Approximate values: calculated results with some random noise added.

For substitutional Sc on the Al or Ga site at the Al0.25Ga0.75As/GaAs(001) heterointerface (2D concentration of 0.78×10¹⁴ atoms per cm²), we find the approximate DFT (r2SCAN) shift of the band offsets (Al0.25Ga0.75As less GaAs) to be about 0.00 eV.
If you need the shift of the band offsets (Si less Si0.75Ge0.25) for Pb in place of Ge or Si at the interface of Si on Si0.75Ge0.25(001) (0.83×10¹⁴ per cm²) (remark: the alloy is an ordered stand-in), approximate DFT (r2SCAN) gives about 0.01 eV.
The approximate DFT (r2SCAN) result for the shift of the band offsets (In0.5Al0.5P less In0.5Ga0.5P) of arsenic occupying the phosphorus site at the boundary between the In0.5Al0.5P layer and the underlying In0.5Ga0.5P(001) (2D concentration of 0.78×10¹⁴ atoms per cm²) is 0.0 eV.
The shift of the band offsets (GaAs less Ge) for the GaAs/Ge(001) heterojunction with Si replacing an interfacial Ge atom (2D concentration of 1.55×10¹⁴ atoms per cm²), according to approximate DFT (r2SCAN), is about 0.0 eV.
With the approximate DFT (r2SCAN) functional, the shift of the band offsets (In0.5Al0.5As less InP) for N in place of As or P at the interface of In0.5Al0.5As on InP(001) (0.72×10¹⁴ per cm²) works out to about 0.00 eV.
According to approximate DFT (r2SCAN), the shift of the band offsets (In0.25Ga0.75N less GaN) for substitutional Sc on the Ga or In site at the In0.25Ga0.75N/GaN(0001) heterointerface (2D concentration of 2.85×10¹⁴ atoms per cm²) (remark: a nearly equal site gives another shift) equals 0.13 eV.
What does approximate DFT (r2SCAN) give for the shift of the band offsets (Si less Si0.75Ge0.25) of Pb in place of Ge or Si at the interface of Si on Si0.75Ge0.25(001) (1.66×10¹⁴ per cm²) (remark: the alloy is an ordered stand-in)? 0.00 eV.
Turning to substitutional B on the Ga or In site at the In0.5Ga0.5P/GaAs(001) heterointerface (2D concentration of 0.78×10¹⁴ atoms per cm²), the approximate DFT (r2SCAN) shift of the band offsets (In0.5Ga0.5P less GaAs) amounts to 0.0 eV.
The shift of the band offsets (AlN less GaN) obtained with approximate hybrid DFT (HSE06) for Mn in place of Al or Ga at the interface of AlN on GaN(0001) (2.85×10¹⁴ per cm²) (remark: a nearly equal site gives another shift) is -0.23 eV.
Turning to carbon occupying germanium or silicon sites at the interface of silicon grown on (001)-oriented Si0.75Ge0.25 (2D concentration of 0.41×10¹⁴ atoms per cm²) (remark: the alloy is an ordered stand-in), the approximate DFT (r2SCAN) shift of the band offsets (Si less Si0.75Ge0.25) amounts to about -0.01 eV.
For Se in place of Ge at the interface of GaAs on Ge(001) (0.78×10¹⁴ per cm²), the shift of the band offsets (GaAs less Ge) expected from approximate DFT (r2SCAN) is 0.21 eV.
For Sc in place of Ga or In at the interface of In0.25Ga0.75As on GaAs(001) (1.56×10¹⁴ per cm²), approximate hybrid DFT (HSE06) gives the shift of the band offsets (In0.25Ga0.75As less GaAs) as 0.0 eV.
Q: What is the approximate DFT (r2SCAN) shift of the band offsets (In0.5Al0.5As less In0.5Ga0.5As) for iron incorporated on aluminum, gallium or indium sites at the interface between In0.5Al0.5As and the In0.5Ga0.5As(001) substrate (2D concentration of 1.44×10¹⁴ atoms per cm²)? A: about 0.0 eV.
Approximate DFT (r2SCAN) puts the shift of the band offsets (AlN less GaN) for substitutional Sc on the Al or Ga site at the AlN/GaN(0001) heterointerface (2D concentration of 0.71×10¹⁴ atoms per cm²) at about 0.0 eV.
The approximate DFT (r2SCAN) value of the shift of the band offsets (In0.5Ga0.5P less GaAs) for interstitial H at the In0.5Ga0.5P/GaAs(001) interface (2D concentration of 1.56×10¹⁴ atoms per cm²) is 0.03 eV.
